Tb2Ir2Hg (space group C2/c, #15) was studied in ML-r²SCAN, where its reflectance (λ = 450 nm) equals 50.8 %.

Within ML-r²SCAN, CrScIrAu (space group F-43m) is found to have a reflectance (λ = 450 nm) of 42.0 %.

Within ML-r²SCAN, HfAl32Ni9Ru (space group P-1, #2) is found to have a reflectance (λ = 450 nm) of 60.5 %.

Fe6Ni8Ge6Bi3Pt18 (space group Pmmn) was studied in ML-r²SCAN, where its reflectance (λ = 450 nm) equals 56.5 %.

Within ML-r²SCAN, Tb3Al (space group I4/m, #87) is found to have a reflectance (λ = 450 nm) of 54.1 %.

Within ML-r2SCAN+rVV10, Np2UAs3 (space group I4/mmm, #139) is found to have a reflectance (λ = 450 nm) of 35.0 %.

Within ML-r²SCAN, Mg5ZnTa2 (space group P6_3/mmc, #194) is found to have a reflectance (λ = 450 nm) of 59.2 %.

Within ML-r²SCAN, Ba2BAu6In (space group C2/m, #12) is found to have a reflectance (λ = 450 nm) of 51.1 %.

TiPd4Ag (space group C2/m, #12) was studied in ML-r²SCAN, where its reflectance (λ = 450 nm) equals 62.1 %.

Ca5IrPd4 (space group P4/mmm) was studied in ML-r²SCAN, where its reflectance (λ = 450 nm) equals 52.4 %.

Within ML-r²SCAN, Cu6Zn8Ge (space group R-3, #148) is found to have a reflectance (λ = 450 nm) of 61.9 %.

Within ML-r²SCAN, In2As (space group P6_3/mmc, #194) is found to have a reflectance (λ = 450 nm) of 67.8 %.

Within ML-r²SCAN, LaMoPdCo (space group F-43m) is found to have a reflectance (λ = 450 nm) of 56.1 %.

YPt7Ge2P2 (space group I4/mmm, #139) was studied in ML-r²SCAN, where its reflectance (λ = 450 nm) equals 56.6 %.

Sr3Cu2As4 (space group C2/m) was studied in ML-r²SCAN, where its reflectance (λ = 450 nm) equals 39.7 %.

CdNiAs (space group P4/nmm, #129) was studied in ML-r²SCAN, where its reflectance (λ = 450 nm) equals 47.2 %.

Y3In (space group Pmmn, #59) was studied in ML-r²SCAN, where its reflectance (λ = 450 nm) equals 47.5 %.

Within ML-r²SCAN, Hf2Ni3SnIn2 (space group P2/c, #13) is found to have a reflectance (λ = 450 nm) of 47.8 %.

Within ML-r²SCAN, YAu2Zn2 (space group C2/m, #12) is found to have a reflectance (λ = 450 nm) of 54.6 %.

Ir3GeMg (space group Pmmn, #59) was studied in ML-r²SCAN, where its reflectance (λ = 450 nm) equals 55.7 %.

Within ML-r²SCAN, SrAu4Cd2 (space group R-3m, #166) is found to have a reflectance (λ = 450 nm) of 64.7 %.

Hf2IrCr5 (space group Pbam, #55) was studied in ML-r²SCAN, where its reflectance (λ = 450 nm) equals 53.5 %.

Within ML-r²SCAN, Mg9SiGeSb (space group Cmmm) is found to have a reflectance (λ = 450 nm) of 67.4 %.

Within ML-r²SCAN, Ga2PtBi2 (space group C2/m) is found to have a reflectance (λ = 450 nm) of 62.8 %.

Within ML-r²SCAN, LaNi3Te8S8 (space group P6_3/mmc, #194) is found to have a reflectance (λ = 450 nm) of 42.3 %.

Within ML-r²SCAN, Ca2Ir2Si2B (space group C2/m) is found to have a reflectance (λ = 450 nm) of 39.5 %.

Li5La5Nb (space group P63/mmc) was studied in ML-r²SCAN, where its reflectance (λ = 450 nm) equals 63.6 %.

Within ML-r²SCAN, Sr5Ca3Zn2Ag2Pt2 (space group P3m1) is found to have a reflectance (λ = 450 nm) of 50.9 %.

TiRu6Al5 (space group Cmmm, #65) was studied in ML-r²SCAN, where its reflectance (λ = 450 nm) equals 43.7 %.

Within ML-r²SCAN, La2RhSn2 (space group P4/mbm, #127) is found to have a reflectance (λ = 450 nm) of 47.0 %.

Within ML-r2SCAN+rVV10, Bi3GaTe6 (space group P-3m1, #164) is found to have a reflectance (λ = 450 nm) of 65.6 %.

Sc5GeS5 (space group C2/m, #12) was studied in ML-r²SCAN, where its reflectance (λ = 450 nm) equals 30.2 %.